## Na4Np2TaNbN8 (P2)
ML-r2SCAN meta-GGA results
effective mass of holes: 5.3 m0

## amorphous Si78Al16Ta6 oxide
an ML model of a learned potential results
density: 2.54 g/cm³

## intermetallic BaMnZn₂Pt₄ (Imma, #74)
ML-r2SCAN meta-GGA results
electron-phonon resistivity at 300 K: 28.0 μΩ·cm

## Sc₄Te₂RhIn (R3̄m, #166)
ML-r2SCAN meta-GGA results
bare plasma frequency ωpl: 2.67 eV

## Ni (001) on MgSiN₂ (010)
ML-r2SCAN+rVV10 with HSE06 band edges results
Schottky barrier to the conduction band: 3.03 eV

## Pd (111) on MoB (110)
ML-r2SCAN+rVV10 results
remark: this method failed a lab check
ideal work of separation (W_sep): 4.04 J m-2

## lithium tin magnesium sulfide Li₂SnMgS₄ (I4̄2m, #121)
ML-r2SCANh results
remark: without LO-TO splitting
ω_max(Γ): 395 cm^-1

## barium indium arsenide Ba₃In₂As₄ (C2/c, #15)
ML-DD-RSH-CAM with spin-orbit coupling results
estimated Eg: 1.45 eV

## ZrGe on GaN(10-10)
ML-r2SCAN with HSE06 band edges results
remark: this method failed a lab check
Schottky barrier to the conduction band: 0.77 eV

## GaAs0.0625Sb0.9375/AlAs0.6875Sb0.3125 on GaSb(001)
ML-HSE06+SOC results
remark: this method failed a lab check
ΔEv (GaAs₀.₀₆₂₅Sb₀.₉₃₇₅ relative to AlAs₀.₆₈₇₅Sb₀.₃₁₂₅): 0.59 eV

## intermetallic TiPd₂Al₃ (P4/mmm, #123)
ML-r2SCAN meta-GGA results
bulk modulus B: 146 GPa

## V₃Si contact on 4H-SiC (0001)
ML-r2SCAN with HSE06 band edges results
remark: this method failed a lab check
Schottky barrier to the conduction band: 0.93 eV

## PbS (111) [Fm3̄m]/PdS (110) [P4₂/m] interface
ML-r2SCAN+rVV10 with HSE06 band edges results
ΔEv (PbS relative to PdS): 1.09 eV

## In₂Ge₃IrPdPt₂ (R3m, #160)
ML-GGA-PBEsol results
electron-phonon resistivity at 300 K: 21.5 μΩ·cm

## (011) aluminum monoxide surface (Pmmn, #59), from the bulk band edges
ML-r2SCAN+U results
ionization potential (IP): 5.25 eV

## Hf9Co2Ni2Rh5 (Amm2)
ML-r2SCAN meta-GGA results
electron-phonon resistivity at 300 K: 42.5 μΩ·cm

## CaFeCr2O8 (C2/m)
ML-r2SCAN+U results
effective mass of holes: 6.5 m0

## Ba₂Tb₃V₅As₂O₂₄ (C2, #5)
ML-r2SCAN meta-GGA results
modulus of rigidity (G): 37.6 GPa

## Ti₃C₂F (P3̄m1, #164)
ML-GGA-PBEsol results
E_f: -1.38 eV per atom

## monolayer WSSe (Se side down) on Al(111)
ML-r2SCAN+rVV10 results
unrelaxed work of separation W_sep: 0.38 J m-2

## lanthanum bismuth oxide La₁₀Bi₈O₂₇ (P1, #1)
ML-r2SCAN meta-GGA results
static dielectric constant: 21.0

## InAs₀.₉₃₇₅P₀.₀₆₂₅/In₀.₁₂₅Ga₀.₈₇₅As₀.₈₇₅Sb₀.₁₂₅ heterostructure, (001) orientation, at the in-plane lattice constant of AlAs₀.₆₂₅P₀.₃₇₅
ML-HSE06+SOC results
remark: this method failed a lab check
ΔEc (In₀.₁₂₅Ga₀.₈₇₅As₀.₈₇₅Sb₀.₁₂₅ relative to InAs₀.₉₃₇₅P₀.₀₆₂₅): 0.46 eV

## interface between CaIr and amorphous HfSiO₄, with 2 interfacial O atoms per nm²
ML-r2SCAN meta-GGA results
remark: a learned potential made the glass
unrelaxed work of separation: 2.14 J m-2

## AlO(NO₃) (I4̄, #82), oxygen vacancy migration, ion charge: -2, path: the easiest
ML-HSE06 on a learned potential's paths results
diffusion energy barrier: 0.81 eV

## TeO2 (P212121), Sb on Te's site
ML-r2SCAN with HSE06 band edges results
remark: further charges may be stable
E(0/+1) - E_VBM: 1.08 eV

## Bi (0001) on N-terminated Ta₂N (112̄1)
ML-r2SCAN+rVV10 results
remark: this method failed a lab check
ideal work of separation (W_sep): 0.67 J m-2

## MgSc₂Al₉Te₂Pt₃ (P1, #1)
ML-r2SCAN, quasi-harmonic to first order results
mean linear thermal expansion coefficient at room temperature from r2SCAN: 10.4 ppm/K

## CoAl (110) on LaAlO₃ (101̄0)
ML-r2SCAN+rVV10 with HSE06 band edges results
Schottky barrier to the conduction band: 1.88 eV

## intermetallic Sr₂Y₂Bi₃ (I2₁3, #199)
ML-r2SCAN+rVV10 results
E_f: -1.00 eV per atom

## ScMnGe (Pnma)
ML-r2SCAN meta-GGA results
electron-phonon resistivity at 300 K: 115 μΩ·cm

## AlAs0.9375P0.0625/In0.0625Al0.9375As on GaAs(001)
ML-HSE06+SOC results
remark: this method failed a lab check
ΔEv (AlAs₀.₉₃₇₅P₀.₀₆₂₅ relative to In₀.₀₆₂₅Al₀.₉₃₇₅As): -0.10 eV

## amorphous hafnium aluminum oxynitride (Al/(Hf+Al) = 0.14, N/(N+O) = 0.5)
ML-r2SCAN+rVV10 results
remark: a learned potential made the glass
density: 9.40 g/cm³